Compound; Symmetry; System; Functional; Remark; Predicted electronic band gap of the surface [eV]
AgYBeTe3(101) surface; Cmcm; -; ML-r2SCAN+rVV10; -; 0.94
NaMgZnBeScSe5; P1; (01-1) surface; ML-r2SCAN+rVV10; -; 1.94
C5H9NO6S(110) surface; P-1; -; ML-DFT-r2SCAN; -; 3.23
Ba2CuWO6; I4/m; (112) surface; ML-DFT-r2SCAN; -; 0.56
Al2FeSe4(110) surface; I-4; -; ML-DFT-r2SCAN; -; 0.62
Sb2As3Se9(101) surface; P21/c; -; ML-r2SCAN+rVV10; -; 1.06
V2CuAg2BaO8(010) surface; P-1; -; ML-DFT-r2SCAN; -; 0.89
LiClO3(100) surface; Pna21; -; ML-DFT-r2SCAN; -; 6.03
SnBe2GeN4(110) surface; Pmn21; -; ML-DFT-r2SCAN; -; 1.70
K3NaTe2O8(11-20) surface; P-3m1; -; ML-DFT-r2SCAN; -; 3.21
Tb3WO9Gd(11-20) surface; P63; -; ML-DFT-r2SCAN; 4f levels left out; 3.34
SnCd2Se4(101) surface; I-42m; -; ML-r2SCAN+rVV10; -; 1.28
Mg2V2S7; C2/c; (001) surface; ML-DFT-r2SCAN; -; 0.99
CuF2(100) surface; Pbca; -; ML-DFT-r2SCAN; -; 1.13
RhEuF6(111) surface; Fm-3m; -; ML-DFT-r2SCAN; -; 0.00
ThTl2Se3(110) surface; C2/m; -; ML-r2SCAN+rVV10; -; 1.88